# Neural-network predictions for known or invented materials

| Compound | Symmetry | Functional | Result |
|---|---|---|---|
| Sc2S3 (discandium trisulfide) | Cm, no. 8 | ML-r²SCAN | conduction-band polaron binding energy 64 meV |
| C22H30CuN4O14S2 | P-1, no. 2 | ML-r²SCAN+rVV10 | hole effective mass along c 6 m_e |